Machine-learning estimates, not calculations

* HfO2 (Pca2_1), Fe_i diffusion, polar orthorhombic, neutral: ML-predicted r2SCAN meta-GGA migration barrier 1.58 eV